ML estimates for known or invented materials (not simulated directly)

When cubic PbSe(100) on tetragonal HgCdTe₂(112) [zincblende (110)] is calculated with ML-r2SCAN+rVV10 with HSE06 band edges, the valence offset (film less substrate) is 0.23 eV.

When cubic LiCl(100) on trigonal SiO₂(101̄0) is calculated with ML-r2SCAN+rVV10 with HSE06 band edges, the valence offset (film less substrate) is 0.97 eV.

When F-43m BN(110) on Pnma La2TiO5(001) is calculated with ML-r2SCAN+rVV10 with HSE06 band edges, the valence offset (film less substrate) is 1.11 eV.

When rutile CoF₂(100) on cubic Ge(111) is calculated with ML-r2SCAN+rVV10 with HSE06 band edges, the valence offset (film less substrate) is -2.80 eV.

When Fm-3m NaCl(100) on Pna21 MgSiN2(010) is calculated with ML-r2SCAN+rVV10 with HSE06 band edges, the valence offset (film less substrate) is -2.06 eV.

We ran ML-r2SCAN+rVV10 with HSE06 band edges on orthorhombic BaSiN₂(010) on rhombohedral La₂GeI₂(0001) and found that its valence offset (film less substrate) is 0.31 eV.

When Cmc21 Si2N2O(110) on P4mm BaTiO3(110) is calculated with ML-r2SCAN+rVV10 with HSE06 band edges, the valence offset (film less substrate) is 1.11 eV.

When rhombohedral AlF₃(011̄2) on tetragonal BaTiO₃(100) is calculated with ML-r2SCAN+rVV10 with HSE06 band edges, the valence offset (film less substrate) is -4.62 eV.